Calculated results with some random noise added

formula & symmetry & system & theory & remark & result \\
\hline
wurtzite ZnO & - & Ag on Zn's site next to N on O's site & approximate HSE06 & - & binding energy (positive if they attract) (Fermi level at mid-gap) 0.51 eV \\
C-type Sc2O3 & - & single N atom replacing O directly beside an interstitial H atom & approximate HSE06 & - & stabilization energy of the pair in N_O(-1) + H_i(-1) → N_O–H_i(-2) -0.24 eV \\
zinc-blende GaP & - & O at a site normally held by P immediately neighbouring an interstitial H atom & approximate HSE06 & - & binding energy (positive if they attract) (Fermi level at the valence band's top) 0.58 eV \\
silicon & - & B_Si-P_Si pair & approximate HSE06 & - & binding energy with pair and constituents neutral 1.59 eV \\
zinc-blende CdTe & - & single As atom replacing Te directly beside the As_Te substitutional defect & approximate HSE06 & the host may rearrange around As_Te(+1) & pair binding energy (As_Te(+1) + As_Te(+1) → As_Te–As_Te(+2)) 0.75 eV \\
wurtzite GaN & - & Ca_Ga-Mn_Ga complex & approximate HSE06 & - & binding energy of the neutral pair 1.18 eV \\
zinc-blende GaAs & - & 1NN complex of the V_Ga defect with the V_As defect & approximate HSE06 & v_As can rearrange into a lower defect; v_Ga can rearrange into a lower defect & equilibrium binding energy at mid-gap 1.73 eV \\
MgO & Fm-3m & Na replacing a Mg atom paired with the O vacancy & approximate HSE06 & - & charge-neutral pair binding energy 4.08 eV \\